| formula | space group | method | vibrational contribution to the free energy at 50 K [meV per atom] |
|---|---|---|---|
| GeO | R-3m | ML-r2SCAN+U | 53.5 |
| Ba13LaO20 | Pmmm | ML-r2SCAN | 37.5 |
| Ni3LiO6 | R3 | ML-r2SCAN+U | 80.1 |
| Fr$_{2}$CoMo$_{3}$F$_{15}$ | Pmm2 | ML-r2SCAN+U | 47.1 |
| Ca$_{2}$SiO$_{4}$ | Imma | ML-r2SCAN | 76.5 |
| MgBe$_{2}$P$_{2}$ | P-3m1 | ML-r2SCAN | 62.1 |
| ordered BaSe$_{0.2}$S$_{0.8}$ | I4/mmm | ML-r2SCAN | 22.0 |
| Tl$_{2}$Ga$_{2}$Ge$_{3}$Te$_{10}$ | I-42d | ML-r2SCAN+rVV10 | 17.5 |
| AgGaPo2 | P3m1 | ML-r2SCAN | 13.7 |
| Sr7Fe24Si14GeC | I-4m2 | ML-r2SCAN | 41.2 |
| Ba5Se4Te | Immm | ML-r2SCAN+rVV10 | 16.1 |
| Nb$_{2}$P | Amm2 | ML-r2SCAN | 42.9 |